Estimated by a model fitted to DFT

ML-estimated r²SCAN+rVV10 predicts that Pm-3n Mo3Ge(100) on P63/mmc VP(10-10) has a work per unit area to separate the interface into two free surfaces of 3.32 J m⁻².
ML-estimated r²SCAN+rVV10 predicts that I-4 Ti3Ge(110) on Fd-3m HfMo2(110) has a work per unit area to separate the interface into two free surfaces of 3.98 J m⁻².
ML-estimated r²SCAN+rVV10 gives a KNdTe2(0001)/Sr2NI(11-20) stack a work per unit area to separate the interface into two free surfaces of 0.37 J m⁻².
ML-estimated r²SCAN+rVV10 predicts that an YSF(10-10)/CoAl2O4(100) stack has a work per unit area to separate the interface into two free surfaces of 1.45 J m⁻².
ML-estimated r²SCAN+rVV10 predicts that the Sc2Si2O7(110)/Al3Sc(111) interface (remark: this method failed a lab check: a work of adhesion's change between two substrates) has a reversible work per unit area to separate the interface into two free surfaces of 0.91 J m⁻².
ML-estimated r²SCAN+rVV10 predicts that a CuGaSe2(110)/ScF3(110) stack has a work per unit area to separate the interface into two free surfaces of 0.7 J m⁻².
ML-estimated r²SCAN+rVV10 predicts that a TiN(100)/CaTe(100) stack (remark: this method failed a lab check: work of separation) has a work per unit area to separate the interface into two free surfaces of 0.49 J m⁻².
ML-estimated r²SCAN+rVV10 predicts that a Li(110)/Au(100) stack has a work per unit area to separate the interface into two free surfaces of 3 J m⁻².
ML-estimated r²SCAN+rVV10 gives I-42d CuAlS2(101) on Fm-3m CaO(100) a work per unit area to separate the interface into two free surfaces of 0.79 J m⁻².
ML-estimated r²SCAN+rVV10 gives a NiSi2(111)/Tc(10-10) stack a work per unit area to separate the interface into two free surfaces of 3.77 J m⁻².
ML-estimated r²SCAN+rVV10 gives a Tm(10-10)/HfRu(110) stack a work per unit area to separate the interface into two free surfaces of 3.28 J m⁻².
ML-estimated r²SCAN+rVV10 gives the HfC(110)/Cr(110) interface (remark: this method has passed no lab check, and failed one on pairs that react) a reversible work per unit area to separate the interface into two free surfaces of 4.77 J m⁻².
ML-estimated r²SCAN+rVV10 gives an Ir3Ge7(100)/ZrSi(010) stack a work per unit area to separate the interface into two free surfaces of 2.15 J m⁻².
ML-estimated r²SCAN+rVV10 predicts that Ibam Ti6Ge5(010) on P-3m1 La2O2S(01-11) (remark: this method failed a lab check: work of separation) has a work per unit area to separate the interface into two free surfaces of 1.05 J m⁻².
ML-estimated r²SCAN+rVV10 gives a Tl(0001)/MgO(100) stack (remark: this method failed a lab check: work of separation) a work per unit area to separate the interface into two free surfaces of 0.45 J m⁻².
ML-estimated r²SCAN+rVV10 predicts that Pm-3m CoAl(110) on Pa-3 PtP2(110) (remark: this method failed a lab check: work of separation) has a work per unit area to separate the interface into two free surfaces of 3.17 J m⁻².
ML-estimated r²SCAN+rVV10 gives Ibam Ti6Ge5(010) on I4/mmm MoSi2(101) a work per unit area to separate the interface into two free surfaces of 3.2 J m⁻².
ML-estimated r²SCAN+rVV10 gives an AlB2-type YSi2(11-20)/Zr5Te6(10-10) stack a work per unit area to separate the interface into two free surfaces of 1.24 J m⁻².
ML-estimated r²SCAN+rVV10 gives P4/nmm ZrSiSe(001) on P6/mmm NbB2(11-20) a work per unit area to separate the interface into two free surfaces of 0.76 J m⁻².
ML-estimated r²SCAN+rVV10 gives a MnPS3(001)/Li2Te(111) stack a work per unit area to separate the interface into two free surfaces of 0.27 J m⁻².
ML-estimated r²SCAN+rVV10 gives Y(0001) on Ta2C(0001) (anti-CdI2 structure) (remark: this method has passed no lab check, and failed one on pairs that react) a reversible work per unit area to separate the interface into two free surfaces of 3.38 J m⁻².
ML-estimated r²SCAN+rVV10 gives P-3m1 Ag2F(01-11) on P6/mmm NbB2(0001) a work per unit area to separate the interface into two free surfaces of 3.23 J m⁻².
ML-estimated r²SCAN+rVV10 gives Pm-3m Pd3Sn(111) on P42/mnm SnO2(101) (remark: this method failed a lab check: work of separation) a work per unit area to separate the interface into two free surfaces of 1.64 J m⁻².
ML-estimated r²SCAN+rVV10 gives an Al(110)/Li2S(110) stack (remark: this method failed a lab check: work of separation) a work per unit area to separate the interface into two free surfaces of 0.85 J m⁻².
ML-estimated r²SCAN+rVV10 predicts that a bcc W(111)/TiGe2(001) stack has a work per unit area to separate the interface into two free surfaces of 4.08 J m⁻².
ML-estimated r²SCAN+rVV10 gives a TiN(100)/Hf3AlN(021) stack a work per unit area to separate the interface into two free surfaces of 2.72 J m⁻².
ML-estimated r²SCAN+rVV10 gives a ScRh3(111)/PbI2(0001) [4H polytype] stack (remark: this method failed a lab check: work of separation) a work per unit area to separate the interface into two free surfaces of 0.68 J m⁻².
ML-estimated r²SCAN+rVV10 predicts that P6/mmm LaCu2(0001) on Pnma Pt3Ge2(001) has a work per unit area to separate the interface into two free surfaces of 2.43 J m⁻².
ML-estimated r²SCAN+rVV10 predicts that Pm-3m MgPd(110) on P-4m2 HgCdTe2(100) [zincblende (110)] (remark: this method failed a lab check: work of separation) has a work per unit area to separate the interface into two free surfaces of 1.39 J m⁻².
ML-estimated r²SCAN+rVV10 predicts that Pm-3m ZrIr3(100) on I-4 ZnAl2Te4(100) (remark: this method failed a lab check: work of separation) has a work per unit area to separate the interface into two free surfaces of 2.72 J m⁻².
ML-estimated r²SCAN+rVV10 gives a CaZrO3(100)/Si3Ge(110) [diamond structure (100)] stack a work per unit area to separate the interface into two free surfaces of 1.57 J m⁻².
ML-estimated r²SCAN+rVV10 predicts that a TaGe2(0001)/Ti3InN(110) stack has a work per unit area to separate the interface into two free surfaces of 3.85 J m⁻².